A fitted model's guesses for real and hypothetical materials.

| Formula | Symmetry | Method | Optical absorption coefficient for vertical transitions at a wavelength of 589 nm [per μm] |
|---|---|---|---|
| Ca3AlAs3 | Pnma | ML-r2SCAN+rVV10 shifted to the HSE06 gap | 2 |
| SbInS2 | Pnma | ML-r2SCAN shifted to the HSE06 gap | 5 |